{"compound": "VIr₃/GaP(100) Schottky contact", "method": "ML-DFT (r2SCAN)", "interface energy [J/m²]": 0.98}
{"compound": "SrVO3 on AlP(001)", "method": "ML-DFT (r2SCAN)", "interface energy [J/m²]": -1.76}
{"compound": "Nb on InGaP2(110)", "method": "ML-DFT (r2SCAN)", "interface energy [J/m²]": -0.58}
{"compound": "PdBi₂/Cd₂SeTe(110) Schottky contact", "method": "ML-DFT (r2SCAN)", "interface energy [J/m²]": 0.50}